an ML model of a dielectric-dependent hybrid + SOC gives the β-Al₀.₇₅In₀.₂₅GaO₃/β-(Al₀.₃₇₅Ga₀.₆₂₅)₂O₃ heterojunction on a (010) β-AlIn₀.₂₅Ga₀.₇₅O₃ substrate (remark: this method failed a lab check) a valence band step from β-Al₀.₇₅Ga₁.₂₅O₃ to β-Al₀.₇₅In₀.₂₅GaO₃ of 0.00 eV. ML-r²SCAN+U+rVV10 gives MnMo₂O₄(111) surface in Fd-3m a surface energy σ of 1.85 J m-2.